These calculated values have been blurred a little, so none is exact

When an O atom at an interstitial site in α-quartz SiO2 is calculated with approximate HSE06, the +1/0 thermodynamic level (from VBM) is 0.55 eV. We ran approximate HSE06 on substitutional phosphorus on the silicon sublattice beside phosphorus on the silicon site in 4H-SiC (P63mc) and found that its binding energy (positive if they attract) (P_Si(+1) + P_Si(+1) + 2 e⁻ → P_Si–P_Si(0)) is 0.09 eV. When the Zr_Al-V_N pair in w-AlN is calculated with approximate HSE06, the transition level above valence band (+1/0) is 3.5 eV. We ran approximate HSE06 on the Au_Si-Se_Si complex in diamond cubic Si (Fd-3m) and found that its transition level above valence band (0/-1) is 0.81 eV. When the nearest-neighbour configuration of substitutional Ge on the Al site and Si on the Al sublattice in α-Al2O3 is calculated with approximate HSE06, the complex binding energy for total charge -2 is 1.44 eV. We ran approximate HSE06 on the Mg-on-Hf substitution adjacent to Sc at a site normally held by Hf in HfZrO4 (Pc) (an ordered alloy) and found that its complex binding energy for total charge -3 is -0.55 eV. When the H interstitial directly beside one Sr atom in place of a host Hf atom in monoclinic HfO2 is calculated with approximate HSE06 (remark: the host may rearrange around Sr_Hf(0)), the binding energy of the neutral pair is 4.82 eV. When Mn substituting for Ga and a vacancy on the Ga sublattice on neighbouring sites in wurtzite GaN (P63mc) is calculated with approximate HSE06, the ε(-1/-2) − E_V is 2.02 eV. When C at a site normally held by O and In on the Ga sublattice side by side in beta-Ga2O3 is calculated with approximate HSE06, the binding energy, neutral complex from neutral partners is -0.47 eV.